A fitted model's guesses for real and hypothetical materials (not calculations):

When the (100) surface of NaNi2In2 (space group P4/nmm) is calculated with an ML model of the study of adsorption in HSE06+D4 (starting from r2SCAN's structures), the adsorption energy of hydrogen from HSE06 with the D4 dispersion correction is -0.68 eV.
When the junction between In0.3125Ga0.6875As0.75Sb0.25 and InPSb (Sb fraction 0.3125), coherently strained to (001)-oriented GaSb is calculated with ML-HSE06+SOC (remark: this method failed a lab check), the conduction band offset ΔEc (positive if lower in In0.3125Ga0.6875As0.75Sb0.25) is 0.22 eV.
When ZnCd2MgSe4 (space group I-4) is calculated with ML-r2SCAN+rVV10, the ΔHf is -0.92 eV per atom.
When Hf5Zr16Sc15 (space group Fmm2) is calculated with ML-PBEsol, the ΔHf is 0.04 eV per atom.
We ran ML-r²SCAN on the (11-20) surface of Sr2Mg16Ag (space group P-6m2) and found that its electron work function is 3.40 eV.
When V2NaCsCl8 (space group R-3) is calculated with ML-r2SCAN+U+rVV10, the valence-band hole effective mass is 15.4 m0.
We ran ML-r²SCAN on a (011)-oriented surface of Pt21In14Nb3Ta5Nd7 (space group P-1) and found that its electron work function is 3.98 eV.
We ran ML-r2SCAN+U on Ta10CoCu4O30 (space group Imm2) and found that its valence-band hole effective mass is 6.8 m0.
When P-3m1 platinum diselenide (0001) grown on F-43m gallium arsenide (110) is calculated with ML-r2SCAN+rVV10 (remark: this method failed a lab check), the work of separation (WoS) is 0.28 J m-2.
We ran ML-r2SCAN+rVV10 on nickel(111) on rock salt-structured tantalum carbide (110) (remark: this method failed a lab check) and found that its interfacial cleavage energy is 4.64 J m-2.
We ran ML-r2SCAN+rVV10 on a neutral Se vacancy defect (v_{Se}) in GaMnGeSe4 (space group I-4) (Se-rich) and found that its defect formation energy is 2.08 eV.
When bismuth dissolved at low concentration in Ba (space group P63/mmc) is calculated with ML-r²SCAN, the ΔH_sol (elemental solute reference) is -2.11 eV.
We ran ML-r²SCAN on a-Ga53Hf47 (remark: a learned potential made the glass; the modulus is about 15% above a fully relaxed glass's) and found that its Young's modulus (Y) is 113 GPa.
When HfMoGe4 (space group Cm) is calculated with ML-LDA, the shear modulus G is 105 GPa.
When MoCrHf3O12 (space group Pbcn) is calculated with ML-r²SCAN (remark: without LO-TO splitting), the highest phonon wavenumber at q = 0 (without LO–TO splitting) is 1049 cm⁻¹.
We ran ML-r²SCAN on ZrCu3Rb2F12 (space group P-1) and found that its conduction-band effective mass is 12.8 m0.
When YNa3As2 (space group C2) is calculated with ML-HSE06, the estimated E_gap is 1.49 eV.
We ran ML-r2SCAN+rVV10 with HSE06 band edges on Fm-3m lanthanum nitride (100) covered by Pm-3m ThRh3(110) (remark: this method failed a lab check) and found that its electron injection barrier is -0.30 eV.
When a (051)-oriented surface of InSbS4 (space group Imma) is calculated with ML-r²SCAN, the ionisation energy is 6.18 eV.
When the junction between InAlP (In fraction 0.125) and In0.3125Al0.6875As0.9375P0.0625, coherently strained to (001)-oriented InP is calculated with ML-HSE06+SOC (remark: this method failed a lab check), the valence band offset ΔEv (positive if lower in In0.3125Al0.6875As0.9375P0.0625) is -0.26 eV.
When Ta on Hf's site in Sr2HfO4 (space group I4/mmm) is calculated with ML-HSE06 (remark: further charges may be stable), the (+/0) donor level above the valence band is 4.51 eV.
When USr2Tl3Se6 (space group C2/m) is calculated with ML-r²SCAN, the estimated E_gap is 1.14 eV.
We ran ML-r²SCAN on Au3V2Ti3 (space group Immm) and found that its estimated E_gap is 0.00 eV.
When AlScCa3Sb4 (space group P-1) is calculated with ML-r2SCAN+rVV10, the estimated E_gap is 0.34 eV.